Machine-learning estimates, not calculations

Compound  Method  Remark  Separation work [J/m^2]
P-62m Pd2Ge(11-21) on R3m NiS(10-11)  estimated r²SCAN+rVV10  -  1.78
monoclinic TaS3 (10-2) deposited on cubic PbTe (100)  estimated r²SCAN+rVV10  this method failed a lab check: work of separation  0.23
Cmcm ZrSi2(010) on Pnma Nb2C(100)  estimated r²SCAN+rVV10  -  3.74
tetragonal Pa (101) deposited on hexagonal Cr2AlC (0001)  estimated r²SCAN+rVV10  -  4.64